Machine-learning estimates, not calculations

estimated r²SCAN+rVV10 run on Fm-3m NaH (100)/F-43m BeTe (110) interface finished: interface separation energy = 0.24 J/m^2